Output of a DFT surrogate (not calculations):

TiAl (101) deposited on wurtzite-type AlN (11−20); ML-r2SCAN+rVV10 with HSE06 band edges; electron barrier 2.57 eV
Au (001) deposited on orthorhombic perovskite-type LaScO₃ (010); ML-r2SCAN+rVV10 with HSE06 band edges; electron barrier 3.88 eV